Machine-learning estimates, not calculations

According to ML-predicted r²SCAN+rVV10, Im-3m Fe(110) on I41/amd Mo2N(100) has a work of separation of 4.1 J/m².
At the ML-predicted r²SCAN+rVV10 level, P63/mmc MoSe2(0001) on Imma Ca3GeO(110) shows a work of separation of 0.7 J/m².
At the ML-predicted r²SCAN+rVV10 level, tetragonal MgF2(110) on a hexagonal InGaO3(10-10) substrate shows a work of separation of 0.6 J/m².
At the ML-predicted r²SCAN+rVV10 level, monoclinic MgWO4(010) on a tetragonal ZnF2(100) substrate shows a work of separation of 0.7 J/m².
According to ML-predicted r²SCAN+rVV10, R3m NiS(02-21) on I4/mcm Hf2Si(001) has a work of separation of 4.2 J/m².
According to ML-predicted r²SCAN+rVV10, matlockite-type PbBrF(001) on a cubic InSb(100) substrate has a work of separation of 0.2 J/m².
According to ML-predicted r²SCAN+rVV10, orthorhombic perovskite NaMgF3(101) on a hexagonal GaN(11-20) substrate has a work of separation of 1.5 J/m².
At the ML-predicted r²SCAN+rVV10 level, cubic HoTl(111) on a hexagonal Pm(0001) substrate shows a work of separation of 2 J/m².
According to ML-predicted r²SCAN+rVV10, Pm-3m YB6(111) on Pm-3m LaB6(111) has a work of separation of 3.4 J/m².
At the ML-predicted r²SCAN+rVV10 level, FeB-type ZrGe(010) on an orthorhombic HfSi2(010) substrate shows a work of separation of 3.2 J/m².
At the ML-predicted r²SCAN+rVV10 level, SiO2(110) [I-42d] on a cubic Na2Se(110) substrate shows a work of separation of 1.7 J/m².
At the ML-predicted r²SCAN+rVV10 level, hexagonal Ho(10-10) on a cubic SrTiO3(100) substrate (remark: this method failed a lab check: work of separation) shows a work of separation of 2.7 J/m².